At the ML-r2SCAN level, Nb$_3$Sn$_2$ZnAl$_3$ (P$\bar{6}$2m, No. 189) shows a resistivity–mean free path product along the best axis of 30.6 ×10⁻¹⁶ Ω m².